A fitted model's guesses for possibly hypothetical materials

- cubic Ra2AlSbO6 [Fm-3m]: ML-r2SCAN+U and HSE06 ε∞ 4.06
- triclinic Na3H5W4O16 [P-1]: ML-r²SCAN high-frequency dielectric constant ε∞ (r2SCAN) 3.06
- tetragonal Ca5Cd2Ni5O12 [I4/mmm]: ML-HSE ε∞ 4.42
- monoclinic AgBi5Ta4O18 [Cm]: ML-r²SCAN high-frequency dielectric constant ε∞ (r2SCAN) 5.47
- Cu8FeAl15O32 [C2/m]: ML-r2SCAN+U and HSE06 ε∞ 3.62
- monoclinic K2Zn6Cu2AsO11 [Cm]: ML-r2SCAN and HSE06 ε∞ 3.77
- triclinic Zr2Hf3Co3Cu2Sn2Sb3 [P1]: ML-r²SCAN high-frequency dielectric constant ε∞ (r2SCAN) 19.1
- trigonal FeAlTeO6 [P-31c]: ML-r2SCAN+U and HSE06 ε∞ 4.26
- orthorhombic K4Mg3ZnH12 [P212121]: ML-r²SCAN high-frequency dielectric constant ε∞ (r2SCAN) 3.16
- tetragonal Ba3SiO5 [I4/mcm]: ML-r²SCAN high-frequency dielectric constant ε∞ (r2SCAN) 3.55
- tetragonal CaS3 [P-421m]: ML-HSE ε∞ 5.71
- FrZnI3 [P63/mmc]: ML-HSE ε∞ 3.82
- Ba2Y(BO3)2Cl [P21/m]: ML-HSE ε∞ 2.98
- monoclinic NaBaFeF6 [P21/c]: ML-HSE ε∞ 2.23
- hexagonal Na22CdSb3P5 [P-6m2]: ML-HSE ε∞ 6.81
- Ag2SiO3 [Aem2]: ML-HSE ε∞ 3.63
- orthorhombic K2ZnTiO4 [Pmn21]: ML-r²SCAN ε∞ 3.01
- tetragonal CdHgS2 [I-42d]: ML-r²SCAN high-frequency dielectric constant ε∞ (r2SCAN) 7.40
- GdTa3O6 [P6322]: ML-HSE06, on the structure from r2SCAN HSE06 electronic dielectric constant 7.44
- orthorhombic BaGaH5 [Pnma]: ML-r²SCAN ε∞ 3.69
- Li3(TeO4)F [I4/mcm]: ML-HSE ε∞ 2.71
- orthorhombic Y14Al7V6Ag7O35 [Imma]: ML-HSE ε∞ 4.95
- rhombohedral ScTh2PN2S [R3m]: ML-r²SCAN high-frequency dielectric constant ε∞ (r2SCAN) 9.5
- Nd4Al2CdC3O8 [C2/c]: ML-HSE ε∞ 4.65
- monoclinic Be2Si2As3P [C2]: ML-r2SCANh ε∞ 9.0
- CaFeZrNbO7 [Cc]: ML-HSE ε∞ 4.62
- triclinic Ga2SiO5 [P1]: ML-r²SCAN ε∞ 3.04
- BaGdInS4 [P-1]: ML-HSE ε∞ 5.10
- orthorhombic LaZnON [Pca21]: ML-HSE ε∞ 5.33
- cubic IrPS [P213]: ML-r2SCAN and PBEsol+U ε∞ 14.1
- tetragonal Ca4Ga6CrO16 [I-4]: ML-HSE ε∞ 2.93
- triclinic Ba3B4O9 [P-1]: ML-PBE0 ε∞ 2.70